At the ML-r²SCAN and PBEsol+U level, AuCrSnS4 (space group C2/c) shows a static relative permittivity of 16.